Estimates for ideal, clean interfaces

When the Hf2N2S(0001)/CaSO4(001) interface is calculated with ML-estimated r2SCAN+rVV10, the work of separation (WoS) is 0.63 J/m².
We ran ML-estimated r2SCAN+rVV10 on the cubic La(110)/ScB12(110) interface and found that its work of separation (WoS) is 4.04 J/m².
We ran ML-estimated r2SCAN+rVV10 on P63/mmc LiO(0001) on Fddd Ag2SeO4(001) and found that its work of separation (WoS) is 0.81 J/m².
We ran ML-estimated r2SCAN+rVV10 on the ScN(100)/MgO(100) interface and found that its work of separation (WoS) is 0.63 J/m².
We ran ML-estimated r2SCAN+rVV10 on Fm-3m InTe(100) on Ima2 Ba2In2O5(100) (remark: this method failed a lab check: work of separation) and found that its work of separation (WoS) is 2 J/m².
We ran ML-estimated r2SCAN+rVV10 on Pnma Fe3C(010) on I4/mmm Pt2Si(101) and found that its work of separation (WoS) is 3.97 J/m².
When the YSb(100)/cubic NbN(100) interface is calculated with ML-estimated r2SCAN+rVV10, the work of separation (WoS) is 1.21 J/m².
When the TiAl(001)/LaPb3(100) interface is calculated with ML-estimated r2SCAN+rVV10, the work of separation (WoS) is 2.58 J/m².
When the Ba(110)/Si2N2O(110) interface is calculated with ML-estimated r2SCAN+rVV10 (remark: this method failed its lab check), the interfacial cleavage energy is 2.29 J/m².
We ran ML-estimated r2SCAN+rVV10 on P-3m1 Co2AlSi2(0001) on I4/mmm In(001) and found that its work of separation (WoS) is 1.7 J/m².
When the NiSb(0001)/IrGe(001) interface is calculated with ML-estimated r2SCAN+rVV10, the work of separation (WoS) is 2.95 J/m².
We ran ML-estimated r2SCAN+rVV10 on the TaO2(100)/HfSi(001) interface and found that its work of separation (WoS) is 1.35 J/m².
We ran ML-estimated r2SCAN+rVV10 on the Ta2GaC(0001)/BeO(0001)B interface (remark: this method failed a lab check: work of separation) and found that its work of separation (WoS) is 2.07 J/m².
When the PtSn2(111)/Sb2TeSe2(0001) interface is calculated with ML-estimated r2SCAN+rVV10 (remark: this method failed a lab check: work of separation), the work of separation (WoS) is 0.38 J/m².
When the AlB2(10-11)/Sb2TeSe2(0001) interface is calculated with ML-estimated r2SCAN+rVV10 (remark: this method failed a lab check: work of separation), the work of separation (WoS) is 0.39 J/m².
We ran ML-estimated r2SCAN+rVV10 on the MgAg(100)/ScPt3(100) interface and found that its work of separation (WoS) is 3.58 J/m².
We ran ML-estimated r2SCAN+rVV10 on the Al(111)/TaB(010) interface and found that its work of separation (WoS) is 4.03 J/m².
When I41/amd Sn(101) on R-3m RbLuO2(0001) is calculated with ML-estimated r2SCAN+rVV10 (remark: this method failed a lab check: work of separation), the work of separation (WoS) is 0.36 J/m².
When the B13C2(01-12)/K3P(10-10) interface is calculated with ML-estimated r2SCAN+rVV10 (remark: this method failed a lab check: work of separation), the work of separation (WoS) is 0.94 J/m².
When the SrSi6N8(100)/HfGeO4(001) interface is calculated with ML-estimated r2SCAN+rVV10, the work of separation (WoS) is 2.68 J/m².
We ran ML-estimated r2SCAN+rVV10 on Fm-3m Th(100) on Fm-3m Rh2P(100) and found that its work of separation (WoS) is 4.64 J/m².
When the Ag(100)/K3P(10-10) interface is calculated with ML-estimated r2SCAN+rVV10 (remark: this method failed a lab check: work of separation), the work of separation (WoS) is 0.48 J/m².
When Pnma Cr3C2(100) on P63/mmc Mg(0001) is calculated with ML-estimated r2SCAN+rVV10, the work of separation (WoS) is 2.55 J/m².
When the Pt3Te4(0001)/cubic HfO2(110) interface is calculated with ML-estimated r2SCAN+rVV10 (remark: this method failed a lab check: work of separation), the work of separation (WoS) is 0.62 J/m².
When I4/mmm Bi2O2Se(112) on I41/a BaMoO4(101) is calculated with ML-estimated r2SCAN+rVV10, the work of separation (WoS) is 0.64 J/m².
We ran ML-estimated r2SCAN+rVV10 on the hexagonal MoS2(0001)/MgTiO3(0001) interface and found that its work of separation (WoS) is 0.43 J/m².
We ran ML-estimated r2SCAN+rVV10 on the Cd(0001)/N-terminated tungsten carbide-type TaN(10−12) interface (remark: this method has passed no lab check, and failed one on pairs that react) and found that its interfacial cleavage energy is 1 J/m².
When the Zr5Si3(10-10)/Co2FeSi(100) interface is calculated with ML-estimated r2SCAN+rVV10, the work of separation (WoS) is 4.37 J/m².
When I4/mmm NbGa3(101) on I4/mmm Ba2ZrO4(001) is calculated with ML-estimated r2SCAN+rVV10 (remark: this method failed a lab check: work of separation), the work of separation (WoS) is 0.93 J/m².
When the MgPd(110)/CuNbO3(110) interface is calculated with ML-estimated r2SCAN+rVV10 (remark: this method failed a lab check: work of separation), the work of separation (WoS) is 1.34 J/m².
When Fm-3m ScB12(111) on P63/mmc Ta2AlC(0001) is calculated with ML-estimated r2SCAN+rVV10, the work of separation (WoS) is 8.03 J/m².
We ran ML-estimated r2SCAN+rVV10 on the Mo2B(001)/Cu3Sn(001) interface and found that its work of separation (WoS) is 3.4 J/m².